These notes report only estimates from a machine-learned model of what the named methods would give, not calculations or measurements. Some random noise has been added.

The surrogate r2SCAN+rVV10 functional places the interfacial work of separation for Sn(100) on CaF2(111) (fluorite structure) with S at 11.4 atoms per nm² trapped beneath the film (remark: this method failed a lab check: a work of adhesion's change between two substrates) at 0.3 J m-2.
The predicted work of adhesion (energy per area to part the interface into relaxed surfaces, leaving the impurity where the energy is lower) for a layer of In(101) on a substrate of SrO(001) (rock salt structure) with 1.3e15 atoms/cm² of C sandwiched between them (remark: not checked against measurements), using surrogate r²SCAN, is 0.4 J m-2.
If surrogate r²SCAN is used for a film of Cu(111) on SiO2(101) (α-cristobalite structure) with an amount of S equivalent to 0.56 ML at the interface (remark: not checked against measurements), the resulting relaxed film-substrate work of separation is 0.0 J m-2.
Within the surrogate r2SCAN+rVV10 approximation, the relaxed work of adhesion for the Ta(110)/Al2O3(11-20) (corundum structure) interface with a sheet density of 1.1e15 C atoms per cm² (remark: this method failed a lab check: a work of adhesion's change between two substrates) takes the value 1.54 J m-2.
Evaluating the film-substrate work of separation (including relaxation, with the impurity remaining on the surface where it is more stable) for a film of Pd(001) on ZrO2(-111) (baddeleyite structure) with 13.5 Mn atoms per square nanometre at the interface (remark: this method failed a lab check: a work of adhesion's change between two substrates) with surrogate r2SCAN+rVV10 gives 2.2 J m-2.
Within the surrogate r²SCAN approximation, the work of separation (relaxed, with the impurity staying on whichever surface gives the lower energy) for Pd(111) on BaO-terminated BaSnO3(001) (cubic perovskite structure) with Mg at a coverage of 0.40 ML where the two meet (remark: not checked against measurements) takes the value 1.7 J m-2.
The surrogate r²SCAN value of the relaxed work of separation (impurity left on the energetically preferred surface) for an overlayer of Co(0001) on Ta-terminated TaN(10-11) (tungsten carbide structure) with 12.7 atoms/nm² of H at the buried interface (remark: not checked against measurements) is 2.70 J m-2.
